To the reader: each result here is what a machine-learned model estimates the named functional would give, not a calculation or measurement. Some random noise has been added.

Q: What is the estimated r2SCAN impurity-modified work of separation for an interface holding 8.2 atoms of H per square nanometre between Sc(0001) and B-ended aluminium diboride-type ZrB2(0001) (remark: not checked against measurements)? A: 6.29 J/m2.
Result for orthorhombic Si2N2O containing As substituting for O and the Zr_i defect as nearest neighbours, estimated HSE06 level, binding energy (neutral pair relative to its separate neutral parts, positive if bound): 5.03 eV.
Note on Mg(0001) on Mo2C(111) (ζ-Fe2N structure) with 8.2 atoms/nm² of O between them (remark: not checked against measurements): work of separation after relaxation with estimated r2SCAN is about 1.6 J/m2.
The pairwise binding energy that estimated HSE06 assigns to a single Nb interstitial and an extra C atom between lattice sites in adjacent positions in the SiC (F-43m) lattice (remark: all defects neutral) is 2.2 eV.
Using estimated HSE06, we find that the total binding energy for a vacancy decorated with two N and one Be on adjacent substitutional sites in Ge (remark: all defects neutral) is 3.7 eV.
Estimated HSE06 puts the trap binding energy (last interstitial only, all species neutral, positive if trapped) for a single Ni interstitial attached to a cluster of three Mg substituted next to a vacancy in silicon at about 1.3 eV.
For an interface holding Cl impurities at 8.4e14 cm⁻² between K(110) and Ta-ended tungsten carbide-type TaN(0001) (remark: this method has passed no lab check, and failed one on pairs that react), estimated r2SCAN+rVV10 gives the interfacial work of separation as about 0.42 J/m2.
With the estimated r2SCAN+rVV10 functional, the relaxed interfacial work of separation for Ni(111) on wurtzite-type AlN(10-10) with 0.33 ML of Cl trapped beneath the film (remark: this method failed its lab check) works out to 0.51 J/m2.
Note on substitutional As at the junction of amorphous Sc0.8Y0.2O1.5 and Si(001) (remark: an idealized interface; a learned potential made the glass): dopant segregation energy (best interface site relative to the semiconductor interior, negative if the interface is preferred) with estimated r2SCAN is about -0.39 eV.
Next is the Be monovacancy adjacent to the F interstitial in wurtzite BeO, where estimated HSE06 puts the association energy (energy released on pairing, with all species neutral) at 5.61 eV.
